ML-r2SCAN+rVV10 gives tetragonal Rb2IrCl5F [I4mm] an electron effective mass m* of 12.5 m₀.

ML-r²SCAN predicts that orthorhombic ZnMn2O3(110) [Cmc21] has an ionization potential (IP) of 4.58 eV.

ML-r²SCAN predicts that rhombohedral SrNb2O3(AsO4)2 [R-3c] has a bulk modulus K of 78 GPa.

an ML model of a learned potential predicts that amorphous Si0.52Ta0.31Y0.17O1.123N0.632 has a density of 5.03 g/cm³.

ML-HSE06 on a learned potential's paths predicts that S diffusion via vacancies in monoclinic ScNbS4 [P2/c] (ion charge: -2, path: the easiest) has a barrier height for migration of 0.99 eV.

an ML model of the study of a defect (r2SCAN, against HSE06's band edges) gives a Zn interstitial in orthorhombic SrCa2SnTe4 [Fmm2] (remark: further charges may be stable) a defect formation energy at mid-gap under the most favorable growth conditions of 1.97 eV.

ML-r²SCAN predicts that triclinic Ba2NbSnIrPt3(2-13) [P-1] has a vacuum work function of 3.21 eV.

ML-r²SCAN gives Sr3LaNi4H12 [Im-3m] an enthalpy of formation of -0.49 eV atom⁻¹.

ML-HSE06 gives CaPrMgBiO6 [Cm] an electronic part of the relative permittivity (εel) of 4.07.

ML-r2SCAN+rVV10 gives the Ta (100)/ML GaTe contact an unrelaxed work of separation W_sep of 4.34 J/m2.

ML-r2SCAN+rVV10 gives LiOH (001) (P4/nmm) on BeS (111)B (F-43m), fit 2 (remark: this method failed a lab check) a work of separation per unit area of 0.91 J/m2.

ML-r2SCAN with HSE06 band edges gives Rh2Sn on AlSb(110) (remark: this method failed a lab check) a Schottky barrier to the conduction band of 0.96 eV.

ML-r2SCAN+rVV10 gives LaZn5 (10-10) (P6/mmm) on SrNiF6 (10-10) (R-3m) (remark: this method failed a lab check) a work of separation per unit area of 4.57 J/m2.

ML-r²SCAN gives a neutral vanadium vacancy defect in monoclinic PbV4O12 [C2] (V-rich) an E_form of 10.71 eV.

ML-r2SCAN+rVV10 predicts that amorphous Al0.69Mg0.31O1.081N0.176 (remark: a learned potential made the glass) has a Young's modulus of 150 GPa.

ML-r²SCAN predicts that cubic NbGaCu3Ni7 [Pm-3m] has a predicted Eg of 0.00 eV.